Within ML-r2SCAN, amorphous silicon tantalum titanium oxynitride (Ta/(Si+Ta+Ti) = 0.23, Ti/(Si+Ta+Ti) = 0.15, N/(N+O) = 0.15) (remark: a learned potential made the glass) is found to have a zero-frequency dielectric constant of 8.4. Within ML-r2SCAN, amorphous hafnium silicon oxynitride (Si/(Hf+Si) = 0.22, N/(N+O) = 0.25) (remark: a learned potential made the glass) is found to have a zero-frequency dielectric constant of 17.6. amorphous Ge$_{0.53}$Se$_{0.28}$In$_{0.19}$ was studied in ML-r2SCAN (remark: a learned potential made the glass), where its zero-frequency dielectric constant equals 26.2. Within ML-r2SCAN, amorphous W37H48N15 at 2.247 g/cm³ (remark: a learned potential made the glass) is found to have a zero-frequency dielectric constant of 14.2. amorphous S$_{0.89}$Si$_{0.11}$ was studied in ML-r2SCAN (remark: a learned potential made the glass), where its zero-frequency dielectric constant equals 4.53. non-crystalline 66.7SnO2–19GeO2–5.8Ga2O3–8.5ZnO (mol%) was studied in ML-r2SCAN (remark: a learned potential made the glass), where its zero-frequency dielectric constant equals 13.4. Within ML-r2SCAN, amorphous Te$_{0.39}$Se$_{0.23}$Sb$_{0.21}$Ge$_{0.17}$ (remark: a learned potential made the glass) is found to have a zero-frequency dielectric constant of 28.0. amorphous P$_{0.5}$La$_{0.43}$Ti$_{0.07}$O$_{2.04}$ was studied in ML-r2SCAN (remark: a learned potential made the glass), where its zero-frequency dielectric constant equals 13.1.